Surrogate-model predictions

## cubic yttrium phosphide (100)/hexagonal lanthanum bromide (10-10) interface
ML-estimated r2SCAN+rVV10 results
remark: this method failed a lab check: work of separation
work of separation: 0.36 J/m²

## CsCl-type TiTc(100)/titanium dioxide (100) (P4$_{2}$/mnm) interface
ML-estimated r2SCAN+rVV10 results
remark: this method failed a lab check: work of separation
work of separation: 2.41 J/m²

## Cmcm TaB(111) on R-3m Sb(0001)
ML-estimated r2SCAN+rVV10 results
work of separation: 1.62 J/m²

## face-centered cubic platinum(110)/tetragonal ditantalum silicide (211) interface
ML-estimated r2SCAN+rVV10 results
work of separation: 5.29 J/m²

## Fm-3m PtSn2(111) on P42/mnm TaO2(100)
ML-estimated r2SCAN+rVV10 results
work of separation: 0.41 J/m²

## hexagonal molybdenum phosphide (0001)/cubic thorium dioxide (110) interface
ML-estimated r2SCAN+rVV10 results
remark: this method failed a lab check: work of separation
work of separation: 1.66 J/m²

## face-centered cubic rhodium(100)/tetragonal dititanium nitride (111) interface
ML-estimated r2SCAN+rVV10 results
work of separation: 5.47 J/m²

## fcc copper(110)/face-centered cubic lead(100) interface
ML-estimated r2SCAN+rVV10 results
work of separation: 1.98 J/m²

## orthorhombic Cu$_{3}$Sn(021)/cubic germanium telluride (100) interface
ML-estimated r2SCAN+rVV10 results
remark: this method failed a lab check: work of separation
work of separation: 1.03 J/m²

## hexagonal zirconium(0001)/cubic Ir$_{3}$Ge$_{7}$(110) interface
ML-estimated r2SCAN+rVV10 results
work of separation: 3.56 J/m²

## Fd-3m LaMg2(111) on P42/mnm MgF2(101)
ML-estimated r2SCAN+rVV10 results
remark: this method failed a lab check: work of separation
work of separation: 0.7 J/m²

## orthorhombic titanium digermanide (001)/trigonal magnesium antimonide (10-11) interface
ML-estimated r2SCAN+rVV10 results
remark: this method failed a lab check: work of separation
work of separation: 1.07 J/m²